Estimates for ideal, clean interfaces

formula & method & remark & work of separation [J/m²] \\
\hline
I4/mcm W5Si3(101) on Pm-3m TbZn(110) & ML-r²SCAN+rVV10 & - & 3.37 \\
Fd$\bar{3}$m LaRh$_2$(111)/P$\bar{6}$2m palladium silicide (11$\bar{2}$1) stack & ML-r²SCAN+rVV10 & - & 3.07 \\
P41212 SiO2(100) on F-43m BeS(110) & ML-r²SCAN+rVV10 & - & 2.14 \\
P4$_2$/mnm ruthenium dioxide (110)/P4/mbm Mo$_3$B$_2$(100) stack & ML-r²SCAN+rVV10 & - & 4.32 \\
tantalum(110) in contact with PdCoO$_2$(01$\bar{1}$2) & ML-r²SCAN+rVV10 & this method has passed no lab check, and failed one on pairs that react & 3.93 \\
Pm$\bar{3}$m PdCu$_3$(111)/Pbcn ditungsten carbide (010) stack & ML-r²SCAN+rVV10 & - & 4.09 \\
Pm$\bar{3}$n trivanadium silicide (110)/Fd$\bar{3}$m SrPd$_2$(111) stack & ML-r²SCAN+rVV10 & - & 2.78 \\
Im$\bar{3}$m niobium(100)/I222 Ag$_2$BaSnS$_4$(010) stack & ML-r²SCAN+rVV10 & this method failed a lab check: work of separation & 2.89 \\
P4/mmm FePt(101) on R-3m Pt2Te3(0001) & ML-r²SCAN+rVV10 & - & 1.38 \\
Fm$\bar{3}$m zirconium dodecaboride (110)/Cmcm BaPd(010) stack & ML-r²SCAN+rVV10 & - & 2.23 \\
P6$_3$/mmc holmium(0001)/Pnma Pt$_2$Ge$_3$(100) stack & ML-r²SCAN+rVV10 & - & 4.1 \\
P2$_1$/m tantalum triselenide (10$\bar{1}$)/Cmcm Nb$_2$B$_3$(010) stack & ML-r²SCAN+rVV10 & - & 2.15 \\
Pm$\bar{3}$n V$_3$Sb(100)/Fm$\bar{3}$m actinium dihydride (111) stack & ML-r²SCAN+rVV10 & - & 1.82 \\
R$\bar{3}$m cuprous ferrite (01$\bar{1}$2)/P$\bar{4}$m2 InGaAs$_2$(100) [zincblende (110)] stack & ML-r²SCAN+rVV10 & - & 0.65 \\
P$\bar{4}$3m copper niobium selenide (100)/I$\bar{4}$ zinc gallium selenide (100) stack & ML-r²SCAN+rVV10 & - & 0.41 \\
Fd$\bar{3}$m LaRh$_2$(111)/Fddd RuAl$_2$(001) stack & ML-r²SCAN+rVV10 & this method failed a lab check: work of separation & 2.71 \\
sodium(110) in contact with Ta-terminated ε-TaN-type tantalum nitride (0001) & ML-r²SCAN+rVV10 & this method has passed no lab check, and failed one on pairs that react & 2.1 \\
P$\bar{4}$2$_1$c tetrapalladium sulfide (110)/P$\bar{6}$m2 tungsten carbide (10$\bar{1}$0) stack & ML-r²SCAN+rVV10 & - & 3.53 \\
Cmcm zirconium digermanide (001)/P6$_3$/mcm Hf$_5$Ge$_3$(10$\bar{1}$0) stack & ML-r²SCAN+rVV10 & - & 3.32 \\
Fm$\bar{3}$m cobalt(110)/Pm$\bar{3}$n Mo$_3$Ga(111) stack & ML-r²SCAN+rVV10 & - & 5 \\
Pm$\bar{3}$m Ti$_3$AlC(110)/C2/c LiTa$_3$O$_8$(110) stack & ML-r²SCAN+rVV10 & this method failed a lab check: work of separation & 3.05 \\
P4/nmm indium bismuthide (001)/P4$_2$/mnm iridium oxide (110) stack & ML-r²SCAN+rVV10 & - & 1.83 \\
ruthenium aluminide (110) in contact with zirconium disilicide (001) & ML-r²SCAN+rVV10 & this method has passed no lab check, and failed one on pairs that react & 3.72 \\
Fm$\bar{3}$m diiridium phosphide (111)/P$\bar{3}$c1 Mg$_4$Ta$_2$O$_9$(0001) stack & ML-r²SCAN+rVV10 & this method failed a lab check: work of separation & 0.78 \\
P6$_3$/mmc beryllium(10$\bar{1}$0)/Fm$\bar{3}$m yttrium dodecaboride (111) stack & ML-r²SCAN+rVV10 & - & 3.92 \\
Fm$\bar{3}$m gold(100)/Fm$\bar{3}$m yttrium dihydride (111) stack & ML-r²SCAN+rVV10 & - & 2.24 \\
Fm$\bar{3}$m cobalt(100)/Pnma palladium monosilicide (101) stack & ML-r²SCAN+rVV10 & - & 3.73 \\
Pnnm chromium tetraboride (001)/Fm$\bar{3}$m argon(111) stack & ML-r²SCAN+rVV10 & this method failed a lab check: work of separation & 0.26 \\
I4/mmm Cs$_2$HgO$_2$(001)/Pnma lanthanum borate (101) stack & ML-r²SCAN+rVV10 & - & 0.55 \\
P6$_3$/mcm Y$_5$Ge$_3$(10$\bar{1}$0)/C2/m barium bismuthate (10$\bar{1}$) stack & ML-r²SCAN+rVV10 & this method failed a lab check: work of separation & 4.57 \\
cubic HfN(100) on rhombohedral RbLaS2(10-11) & ML-r²SCAN+rVV10 & this method failed a lab check: work of separation & 0.62 \\
Cmmm BiTi8O7(010) on Fm-3m ErSb(100) & ML-r²SCAN+rVV10 & - & 1.22 \\